compound & symmetry & system & theory & remark & acceptor ionization energy (0/-1) [eV] \\
\hline
Sr$_{3}$In$_{6}$AsPO$_{16}$ & P2$_{1}$ & arsenic-site carbon (C$_{As}$) & ML-HSE & further charges may be stable & 1.24 \\
silver zinc phosphate (AgZnPO$_{4}$) & P2$_{1}$/c & oxygen-site chlorine (Cl$_{O}$) & ML-HSE & further charges may be stable & 2.74 \\
barium germanate (BaGeO$_{3}$) & Pm$\bar{3}$m & oxygen-site nitrogen (N$_{O}$) & ML-r²SCAN with HSE06 band edges & further charges may be stable & 1.66 \\
Li5AlTe4 & Pmmn & Li vacancy & ML-DD-RSH-CAM & further charges may be stable & 0.68 \\
GaSe2 & P1 & N on Se's site & ML-HSE & further charges may be stable & 0.50 \\
yttrium carbodiimide (Y$_{2}$(CN$_{2}$)$_{3}$) & C2/m & yttrium-site zirconium (Zr$_{Y}$) & ML-HSE & further charges may be stable & 3.51 \\
Cs2KAsCl6 & Fm-3m & Cs vacancy & ML-r²SCAN+rVV10 with HSE06 band edges & further charges may be stable & 1.05 \\
BeSnSe$_{2}$ & P3$_{2}$ & missing selenium atom (v$_{Se}$) & ML-r²SCAN with HSE06 band edges & further charges may be stable & 1.16 \\
Dy3Ag3Bi4 & I-43d & Sn on Bi's site & ML-r²SCAN with HSE06 band edges & further charges may be stable; 4f levels left out & 0.00 \\
yttrium niobate (YNbO$_{4}$) & C2/c & niobium-site tungsten (W$_{Nb}$) & ML-r²SCAN with HSE06 band edges & further charges may be stable & 4.70 \\
BeBaGe$_{2}$P$_{4}$ & I$\bar{4}$ & barium-site potassium (K$_{Ba}$) & ML-HSE & further charges may be stable & 0.03 \\
Cl$_{2}$AsP & P2$_{1}$ & arsenic self-interstitial (As$_{i}$) & ML-r²SCAN with HSE06 band edges & further charges may be stable & 1.92 \\